Estimates for ideal, clean interfaces

Q: What does ML-estimated r²SCAN+rVV10 give for monoclinic Cu2SnS3 (010) covered by A15 Cr3Si (110) (remark: this method failed a lab check: work of separation)?
A: The work of separation is 3.66 J/m².

Q: What does ML-estimated r²SCAN+rVV10 give for hexagonal Ba4Ta2O9 (0001) covered by cubic ZrO2 (111)?
A: The work of separation is 0.4 J/m².

Q: What does ML-estimated r²SCAN+rVV10 give for Fm-3m SrF2(110) on F-43m AlAs(100)?
A: The work of separation is 0.8 J/m².

Q: What does ML-estimated r²SCAN+rVV10 give for perovskite YCrO3 (001) covered by orthorhombic Pd3B (001) (remark: this method failed a lab check: work of separation)?
A: The work of separation is 2.05 J/m².